Estimated by a model fitted to DFT

Task: estimate the surrogate HSE06 result for Bi on C's site next to vanadium (V, which isn't a vacancy) on Si's site in 4H-SiC (P63mc).
Answer: binding energy (positive if they attract) (Fermi level at the conduction band's bottom) 0.64 eV

Task: estimate the ML-HSE06 result for a Zr atom occupying a Hf site beside Mo replacing a Hf atom in monoclinic HfO2 (P21/c).
Answer: charge-conserving binding energy for Mo_Hf(-1) + Zr_Hf(0) → Mo_Hf–Zr_Hf(-1) -0.03 eV